Formula & Space group & Method & Remark & Result \\
\hline
SrSn0.25Ti0.75O3/La0.5Y0.5ScO3 on BaHf0.25Ti0.75O3(001) & - & an ML model of a dielectric-dependent hybrid + SOC & this method failed a lab check & CBM of the second layer relative to the first layer 2.54 eV \\
La4 Mo3 Se9 Te5 & #160 & an ML model of an optimally tuned hybrid with spin-orbit coupling & - & estimated electronic band gap 0.99 eV \\